Estimated by a model fitted to DFT

{"compound": "WC(10-10)/Ni3Sn4(100) interface", "method": "ML-r2SCAN+rVV10", "work per unit area to separate the interface into two free surfaces [J m-2]": 3.4}
{"compound": "interface between Mg(0001) and CaO(001)", "method": "ML-r2SCAN+rVV10", "remark": "this method failed a lab check: a work of adhesion's change between two substrates", "reversible work per unit area to separate the interface into two free surfaces [J m-2]": 0.47}
{"compound": "CaTiO3(001)/AlF3(10-14) interface", "method": "ML-r2SCAN+rVV10", "work per unit area to separate the interface into two free surfaces [J m-2]": 1.46}
{"compound": "Fe3Al(100)/Sb2S3(100) interface", "method": "ML-r2SCAN+rVV10", "remark": "this method failed a lab check: work of separation", "work per unit area to separate the interface into two free surfaces [J m-2]": 2.31}
{"compound": "P63/mmc Zr(10-10) on Pbam Y4C5(110)", "method": "ML-r2SCAN+rVV10", "work per unit area to separate the interface into two free surfaces [J m-2]": 2.74}
{"compound": "BaZnOS(010)/Y2SiO5(11-1) interface", "method": "ML-r2SCAN+rVV10", "work per unit area to separate the interface into two free surfaces [J m-2]": 0.7}
{"compound": "Zr2Se(110)/MgCu2(110) interface", "method": "ML-r2SCAN+rVV10", "work per unit area to separate the interface into two free surfaces [J m-2]": 2.84}
{"compound": "Im-3m W(110) on C2/m Hf2Te(001)", "method": "ML-r2SCAN+rVV10", "work per unit area to separate the interface into two free surfaces [J m-2]": 2.49}
{"compound": "K2Te(110)/CuGaSe2(110) interface", "method": "ML-r2SCAN+rVV10", "work per unit area to separate the interface into two free surfaces [J m-2]": 0.55}
{"compound": "I-42d CuAlS2(110) on Cmcm DyCl3(021)", "method": "ML-r2SCAN+rVV10", "work per unit area to separate the interface into two free surfaces [J m-2]": 0.4}
{"compound": "Cmcm YGe3(010) on Pm-3m HfIr3(111)", "method": "ML-r2SCAN+rVV10", "work per unit area to separate the interface into two free surfaces [J m-2]": 3.97}
{"compound": "interface between TiAl(101) and SrO(110)", "method": "ML-r2SCAN+rVV10", "remark": "this method failed a lab check: a work of adhesion's change between two substrates", "reversible work per unit area to separate the interface into two free surfaces [J m-2]": 2.05}
{"compound": "ZrC(100)/Pd2B(110) interface", "method": "ML-r2SCAN+rVV10", "work per unit area to separate the interface into two free surfaces [J m-2]": 2.06}
{"compound": "Pnnm OsSb2(010) on F-43m ScNiBi(110)", "method": "ML-r2SCAN+rVV10", "work per unit area to separate the interface into two free surfaces [J m-2]": 1.84}
{"compound": "SrHg(111)/Mo2GaC(0001) interface", "method": "ML-r2SCAN+rVV10", "work per unit area to separate the interface into two free surfaces [J m-2]": 2.3}
{"compound": "Im-3m W(110) on Fm-3m Rb2Te(111)", "method": "ML-r2SCAN+rVV10", "remark": "this method failed a lab check: work of separation", "work per unit area to separate the interface into two free surfaces [J m-2]": 0.83}
{"compound": "K2PtS2(001)/CaS(100) interface", "method": "ML-r2SCAN+rVV10", "work per unit area to separate the interface into two free surfaces [J m-2]": 0.27}
{"compound": "CoAl(110)/Ni3Se2(10-11) interface", "method": "ML-r2SCAN+rVV10", "work per unit area to separate the interface into two free surfaces [J m-2]": 1.97}
{"compound": "Sr2ZnN2(110)/SrCN2(11-20) interface", "method": "ML-r2SCAN+rVV10", "work per unit area to separate the interface into two free surfaces [J m-2]": 0.81}
{"compound": "TiRu(100)/ScPt3(111) interface", "method": "ML-r2SCAN+rVV10", "work per unit area to separate the interface into two free surfaces [J m-2]": 4.55}
{"compound": "P213 PdGa(100) on I4/mmm In(110)", "method": "ML-r2SCAN+rVV10", "work per unit area to separate the interface into two free surfaces [J m-2]": 1.73}
{"compound": "RuB2(001)/Ba2ZrO4(001) interface", "method": "ML-r2SCAN+rVV10", "remark": "this method failed a lab check: work of separation", "work per unit area to separate the interface into two free surfaces [J m-2]": 1.31}
{"compound": "Si(100)/Ho2O2Se(0001) interface", "method": "ML-r2SCAN+rVV10", "work per unit area to separate the interface into two free surfaces [J m-2]": 1.21}
{"compound": "Mo2N(001)/PdCoO2(01-12) interface", "method": "ML-r2SCAN+rVV10", "work per unit area to separate the interface into two free surfaces [J m-2]": 2.63}
{"compound": "YH2(111)/tetragonal GeO2(110) interface", "method": "ML-r2SCAN+rVV10", "remark": "this method failed a lab check: work of separation", "work per unit area to separate the interface into two free surfaces [J m-2]": 2.15}
{"compound": "B6O(10-11)/CaSe(100) interface", "method": "ML-r2SCAN+rVV10", "work per unit area to separate the interface into two free surfaces [J m-2]": 1.5}
{"compound": "TbZn(100)/ThTe(100) interface", "method": "ML-r2SCAN+rVV10", "work per unit area to separate the interface into two free surfaces [J m-2]": 2.51}
{"compound": "F-43m CdTe(110) on F-43m BeSe(110)", "method": "ML-r2SCAN+rVV10", "work per unit area to separate the interface into two free surfaces [J m-2]": 0.16}
{"compound": "Fm-3m VH2(110) on P4/mmm FePt(101)", "method": "ML-r2SCAN+rVV10", "work per unit area to separate the interface into two free surfaces [J m-2]": 3.16}
{"compound": "I4mm Pb2ZrTiO6(110) [perovskite (100)] on I-42m Cu2ZnSiTe4(001)", "method": "ML-r2SCAN+rVV10", "work per unit area to separate the interface into two free surfaces [J m-2]": 0.92}
{"compound": "Pnma PtSi(100) on Pnma CuSbS2(001)", "method": "ML-r2SCAN+rVV10", "remark": "this method failed a lab check: work of separation", "work per unit area to separate the interface into two free surfaces [J m-2]": 1.78}
{"compound": "Ru5Si3(010)/Ca3GeO(121) interface", "method": "ML-r2SCAN+rVV10", "remark": "this method failed a lab check: work of separation", "work per unit area to separate the interface into two free surfaces [J m-2]": 2.4}